ML-r2SCAN meta-GGA predicts that tetragonal Sc3ZnNi2 (P4/mmm) has a ρλ along the most favorable axis of 8.9 ×10⁻¹⁶ Ω m².

ML-r2SCAN meta-GGA predicts that tetragonal Hf3NbFe4 (P4/mmm) has a ρλ along the most favorable axis of 14.7 ×10⁻¹⁶ Ω m².

ML-r2SCAN meta-GGA gives Pt5Al (C2/m) a ρλ along the most favorable axis of 7.7 ×10⁻¹⁶ Ω m².

ML-r2SCAN meta-GGA gives triclinic Pt6Ga2Au (P-1) a ρλ along the most favorable axis of 10.9 ×10⁻¹⁶ Ω m².

ML-r2SCAN meta-GGA gives trigonal AgGa4Al7 (P-3m1) a ρλ along the most favorable axis of 6.77 ×10⁻¹⁶ Ω m².

ML-r2SCAN meta-GGA predicts that tetragonal BaMg2CoGa (P4/mmm) has a ρλ along the most favorable axis of 42.3 ×10⁻¹⁶ Ω m².

ML-r2SCAN meta-GGA predicts that MgBeGa4 (Cmcm) has a ρλ along the most favorable axis of 9.7 ×10⁻¹⁶ Ω m².

ML-r2SCAN meta-GGA gives orthorhombic GeNb4Te8 (Imm2) a ρλ along the most favorable axis of 38.9 ×10⁻¹⁶ Ω m².